According to ML-r2SCAN+rVV10 with HSE06 band edges, ScNiSb(110) with a TiN(100) overlayer (remark: this method failed a lab check) has an electron barrier of 0.37 eV.